Properties predicted by machine learning for possibly hypothetical materials (not first-principles results).

Calculations on Cs8Ga27Sb19 in R3 with ML-r2SCAN+rVV10 yield an electron DOS mass m_de of 0.64 m_0.

With ML-r2SCAN, we obtain for RbNa(BH4)2 in R-3m an electron DOS mass m_de of 0.87 m_0.

With ML-r2SCAN+rVV10, we obtain for ZnAt2 in P-3m1 an electron DOS mass m_de of 0.30 m_0.

With ML-r2SCAN+rVV10, we obtain for CaW2O5(SeO3)2 in P-1 an electron DOS mass m_de of 5.1 m_0.

Calculations on LiSb5S8 in C222 with ML-r2SCAN+rVV10 yield an electron DOS mass m_de of 1.05 m_0.

Calculations on RbCa2IO6 in R3 with ML-r2SCAN yield an electron DOS mass m_de of 0.66 m_0.

Calculations on Sn5H4N4O in P21/c with ML-r2SCAN+rVV10 yield an electron DOS mass m_de of 1.52 m_0.

Calculations on RbK2Cu3P2 in P31m with ML-r2SCAN yield an electron DOS mass m_de of 0.55 m_0.

Calculations on Ca2SnBr6 in Cmc21 with ML-r2SCAN+rVV10 yield an electron DOS mass m_de of 2.12 m_0.

With ML-r2SCAN+rVV10, we obtain for Cs2NaUS4 in P2/m an electron DOS mass m_de of 10.6 m_0.

With ML-r2SCAN+rVV10, we obtain for Cs6Te6Mo3P4 in P63mc an electron DOS mass m_de of 3.4 m_0.

Calculations on C14H12Cl2Cs2O2Os in C2/c with ML-r2SCAN+rVV10 yield an electron DOS mass m_de of 8.1 m_0.

Calculations on RbKTe3 in C2/c with ML-r2SCAN+rVV10 yield an electron DOS mass m_de of 1.04 m_0.

With ML-r2SCAN+rVV10, we obtain for RbNa2AsSe4 in I-42m an electron DOS mass m_de of 0.56 m_0.

With ML-r2SCAN+rVV10, we obtain for GaSnS2Br in P21/m an electron DOS mass m_de of 1.12 m_0.

Calculations on K2MgGeSe4 in I-42m with ML-r2SCAN+rVV10 yield an electron DOS mass m_de of 0.53 m_0.